Values estimated by a neural network for known or invented materials.

ML-r2SCAN+rVV10 run on Cu₂Zn₃S₄ (copper zinc sulfide) (#4) finished: formation energy = -0.7 eV atom⁻¹
ML-HSE06 run on Sr2PdTeO6 (C2/m) finished: formation energy = -1.8 eV atom⁻¹
ML-r2SCAN+rVV10 run on CsRbNa₂Br₄ (cesium rubidium sodium bromide) (#23) finished: formation energy = -1.8 eV atom⁻¹
ML-rev-vdW-DF2 run on sodium trisulfide (Na₂S₃) (#15) finished: formation energy = -0.7 eV atom⁻¹